Estimates from a network trained on simulations:

ML-r2SCAN+rVV10 with HSE06 band edges run on ZnO (112̄0) covered by Bi (0001) finished: n-type Schottky barrier = 0.29 eV